1. orthorhombic Nd₄GeO₈ [Pnma], (210) surface: ML-r2SCAN meta-GGA surface formation energy 1.0 J/m2
2. tetragonal Ca₄YO₅ [I4/mmm], (001) surface: ML-r2SCAN meta-GGA surface formation energy 0.7 J/m2
3. Si2Se3 [P1], (010) surface: ML-r2SCAN meta-GGA surface formation energy 0.1 J/m2
4. tetragonal Pb₄O [P4̄2₁c], (101) surface: ML-r2SCAN meta-GGA surface formation energy 0.3 J/m2